amorphous Sn0.48Ga0.37P0.15Ox
functional: ML-r²SCAN+rVV10
remark: a learned potential made the glass
density: 5.46 g/cm³

β-Al0.75In0.5Ga0.75O3/β-(InxGa1−x)2O3 (x = 0.75) interface grown on β-Al0.25In0.25Ga1.5O3(−201)
functional: an ML model of a dielectric-dependent hybrid+SOC
remark: this method failed a lab check
hole barrier from the first layer into the second: -0.43 eV

(101) N10H4O4Sn surface (#2), from the bulk band edges
functional: ML-HSE06
ionization potential: 7.88 eV

BaYb2Sb2Te (P4/mmm)
functional: ML-r²SCAN+rVV10
bulk modulus: 43.9 GPa